# Predictions of a model fitted to DFT

With ML-r2SCAN meta-GGA, we obtain for a Ru₃Lu gate on Al₂O₃, with 4.5 interfacial O atoms per nm² (remark: a learned potential made the glass) an unrelaxed work of separation of 3.09 J/m2. Calculations on amorphous In77Ga17Zn6 oxide with ML-r2SCAN meta-GGA (remark: a learned potential made the glass) yield a static relative permittivity of 15.4. With ML-r2SCAN meta-GGA, we obtain for Pd₉Zr₅B₇ (#38) a compression modulus of 204 GPa. Calculations on Hg-site Li (LiHg) in HgB₄As₄S (#82) with ML-r2SCAN with HSE06 band edges (remark: further charges may be stable) yield an ε(0/−) − Ev of 0.03 eV. With ML-r2SCAN meta-GGA, we obtain for SnGa₈In₃ (#160) a compression modulus of 51.0 GPa. Calculations on GaAu₄La₅ (#123) with ML-r2SCAN meta-GGA yield an estimated band-gap energy of 0.00 eV. With ML-r2SCAN+rVV10, we obtain for the ZnTiO₃(0001)/Pd(111) interface (remark: this method failed a lab check) an interfacial cleavage energy of 1.25 J/m2. Calculations on BaGe/GaN(0001) with ML-r2SCAN with HSE06 band edges (remark: this method failed a lab check) yield an electron barrier height of 0.37 eV. Calculations on a two-layer Hf₂CuTe₄ slab with ML-r2SCAN+rVV10 (remark: this method failed a lab check) yield a reversible work of separation per unit interface area of 0.356 J/m2. With ML-r2SCAN meta-GGA, we obtain for LuCuS2 (C2/m) an ε_elec from r2SCAN of 7.33. Calculations on a (112̄0)-oriented IrFeTl₂O₆ surface (#148) with ML-r2SCAN meta-GGA yield a surface energy per unit area of 0.99 J/m2. With ML-r2SCAN meta-GGA, we obtain for Fe₂ZnCa₂Si (#194) a compression modulus of 58 GPa. Calculations on BiCuOTe (P4/nmm) with ML-r2SCANh yield a clamped-ion dielectric permittivity ε(∞) of 13.9. With ML-PBEsol+U, we obtain for Ga₂CaSiO₆ (#2) a static dielectric constant κ of 10.5. Calculations on AlScBeO₄ (#62) with ML-r2SCAN meta-GGA yield an electron effective mass of 2.44 m0. With an ML model of a learned potential, we obtain for amorphous Si62Y26Ta12 oxide a density of 3.66 g/cm^3. With ML-HSE06+SOC, we obtain for the junction between InₓGa₁₋ₓAs (x = 0.5625) and GaSb₁₋ₓNₓ (x = 0.1875), pseudomorphic on AlAs₀.₈₇₅Sb₀.₁₂₅(001) (remark: this method failed a lab check) a conduction band offset of the second layer with respect to the first layer of 0.62 eV. Calculations on a (101̄2)-oriented Nb₂MnO₆ surface (#162) with ML-r2SCAN meta-GGA yield a surface energy per unit area of 0.77 J/m2. With ML-r2SCAN meta-GGA, we obtain for a (101̄1)-oriented BeAcSi surface (#194) a work function φ of 2.79 eV. With ML-r2SCAN with HSE06 band edges, we obtain for ScP/AlGaN₂(101̄0) (remark: this method failed a lab check) an electron barrier height of 1.90 eV. With ML-r2SCAN meta-GGA, we obtain for Ta₁₀Zr₂Hf₃Sb₁₀ (#42) a formation energy from the elements of -0.37 eV/atom. With ML-r2SCAN meta-GGA, we obtain for a (112)-oriented GaFe₂ surface (#139) a work function φ of 4.32 eV. Calculations on HfPdSe₄ (#10) with ML-HSE06 hybrid DFT yield an estimated band-gap energy of 0.00 eV. Calculations on Sr5Mg5Si3Ge2O20 (P-62m) with ML-r2SCAN meta-GGA yield an electron effective mass of 0.46 m0. With ML-r2SCAN meta-GGA, we obtain for NiP₃/AlGaAs₂(001) an interfacial energy σ of 0.82 J/m2. With ML-r2SCAN+rVV10 with HSE06 band edges, we obtain for HfSe₂(0001) (P3̄m1) grown on Rb₂TeCl₆(111) (Fm3̄m) a valence band offset of the film with respect to the substrate of 0.72 eV. Calculations on a (100)-oriented Ir₃WV surface (#2) with ML-RPBE yield a RPBE-calculated nitrogen adsorption energy ΔE_N* of -1.11 eV. With ML-HSE06 hybrid DFT, we obtain for Sn₂Al₃CaNa₂Rb₉S₁₃ (#15) an estimated band-gap energy of 3.16 eV. With ML-HSE06+SOC, we obtain for Zn0.4375Cd0.5625Se/In0.5Al0.5As on InP(001) (remark: this method failed a lab check) a conduction band offset of the second layer with respect to the first layer of 0.37 eV. With ML-r2SCAN+rVV10, we obtain for a-N₇₇Co₂₃ (2.356 g/cm3) (remark: a learned potential made the glass) a formation energy of 0.22 eV/atom. Calculations on AgBi5Se8 (F-43m) with ML-r2SCAN+rVV10 yield a G of 5.9 GPa. Calculations on Zn₆VTa₃O₁₆ (#148) with ML-r2SCAN meta-GGA yield an ε_elec from r2SCAN of 5.52.